Properties predicted by machine learning for known or invented materials (not calculations)

Zr5Al2Ga3Cu5 (space group P-1) / ML-r²SCAN / ρ(300 K): 59 μΩ·cm
YRhP (space group Pnma) / ML-r²SCAN / ρ(300 K): 83 μΩ·cm
tetragonal WZn2 (space group I4/mmm, No. 139) / ML-r²SCAN / ρ(300 K): 13.1 μΩ·cm
Y2LaPt7P3 (space group I-4m2) / ML-GGA-PBEsol / ρ(300 K): 60 μΩ·cm
tetragonal Y2Lu7InNi2Te6 (space group P4/mmm, No. 123) / ML-PBEsol+SOC / ρ(300 K): 42.9 μΩ·cm
YOsGe (space group P-62m) / ML-PBEsol+SOC / ρ(300 K): 103 μΩ·cm
Sc4ZnC2S (space group P-6m2) / ML-PBEsol+SOC / ρ(300 K): 44.1 μΩ·cm
cubic ZrBe (space group Pm-3m, No. 221) / ML-r²SCAN / ρ(300 K): 25.9 μΩ·cm
cubic Dy4Ni7Ge6 (space group Im-3m, No. 229) / ML-r²SCAN / ρ(300 K): 52 μΩ·cm
monoclinic Sc2MoN (space group P21/m, No. 11) / ML-r²SCAN / ρ(300 K): 41.2 μΩ·cm
Mg2In (space group I41/a) / ML-r²SCAN / ρ(300 K): 14.5 μΩ·cm
YZr2N2 (space group R-3m) / ML-r²SCAN / ρ(300 K): 48 μΩ·cm